The following values are all machine-learning estimates of the named functional's results, rather than calculations or measurements. Some random noise has been added.

The entry for a Se_P-Crᵢ pair in zinc-blende indium phosphide records the surrogate DFT-HSE06 pairing energy for neutral pair from neutral constituents (energy released on pairing) as about 0.0 eV.
Turning to interstitial Na next to interstitial Ni in alpha-quartz GeO2 (P3121), the surrogate DFT-HSE06 Eb for neutral pair from neutral constituents (> 0 is attractive) amounts to 1.55 eV.
Method: surrogate DFT-r2SCAN; property: relaxed work of separation (cost per unit area of detaching the film, with the impurity on the more favourable face); structure: an overlayer of Mo(110) on Ti-terminated TiB₂(0001) with F at 9.5 atoms per nm² at the buried interface (remark: not checked against measurements); value: 0.7 J m-2.
Modelling an extra Zn atom between lattice sites at the junction of ScGe and Si(001) (remark: an idealized interface) with surrogate DFT-r2SCAN, one finds that the interfacial dopant segregation energy is -2.13 eV.
For the overall cluster binding energy (all species neutral, positive when more stable than the fully separated parts) for a vacancy whose nearest neighbours include two N and two Mg in diamond-cubic Ge, the surrogate DFT-HSE06 value is about 4.38 eV.
Estimated complex binding energy for neutral defects (energy cost of separating the pair) for the complex formed by a substitutional Ag atom and a substitutional Ag atom in diamond-cubic germanium (Fd-3m) (surrogate DFT-HSE06): 0.62 eV.
When a vacant site bordered by four As in substitutional positions in silicon (Si) is treated with surrogate DFT-HSE06, the total binding energy (neutral cluster relative to all its separate neutral parts, positive if bound) is about 7.3 eV.
Question: For an extra F atom on the monolayer in the first coordination shell of a single Ge atom replacing Te in MoTe₂ monolayer, what is the neutral-pair binding energy (positive when the pair is more stable than its separate neutral parts) in surrogate DFT-HSE06? Answer: about 2.7 eV.
The surrogate DFT-HSE06 number for the Eb for neutral defects (positive = bound) of a Mg substitutional on Ge adjacent to a Co substitutional on Ge (Mg_Ge–Co_Ge) in zinc-blende Si0.5Ge0.5 (ordered alloy structure) is 0.7 eV.
Entry for the Ru(0001)/SrF₂(110) boundary decorated with O at 3/4 monolayer coverage (remark: not checked against measurements): surrogate DFT-r2SCAN relaxed separation work = 0.23 J m-2.
[surrogate DFT-HSE06] The E_bind (neutral defects, positive if bound) for the (Se_O + H_i) complex in alpha-aluminium oxide is about -0.13 eV.
The entry for F on Si's site next to Nb on Si's site in zinc-blende SiGe (F-43m, an ordered alloy) records the surrogate DFT-HSE06 complex binding energy (> 0 is attractive) for neutral pair from neutral constituents as 1.5 eV.
The segregation energy (best interface site versus semiconductor bulk, negative values favour pile-up) obtained with surrogate DFT-r2SCAN for alpha-FeSi₂ on SiGe(001) with an interstitial Nb atom at the interface (remark: an idealized interface) is about -2.0 eV.
Within the surrogate DFT-r2SCAN approximation, the separation energy per unit area (after relaxation, impurity kept on the side that minimizes the energy) for Cu₃Au(111) in contact with C49-structured TiSi₂(111) across an interface containing H at 0.58 monolayer coverage (remark: not checked against measurements) takes the value 1.1 J m-2.
The surrogate r²SCAN+rVV10 prediction for the work of separation (relaxed, with the impurity staying on whichever surface gives the lower energy) of the Au(111)-on-NbC(110) interface carrying an amount of F equivalent to 0.54 ML (remark: this method has passed no lab check, and failed one on pairs that react) is 0.37 J m-2.
The short answer is that the surrogate DFT-r2SCAN interfacial dopant segregation energy for an interstitial Cu atom located at the Si(110)/Cu boundary (remark: an idealized interface) is about -1.1 eV.
The predicted segregation energy for an extra Zn atom between lattice sites at the interface of Ti₅Sn₃ on Si(001) (remark: an idealized interface), using surrogate DFT-r2SCAN, is about -2.2 eV.
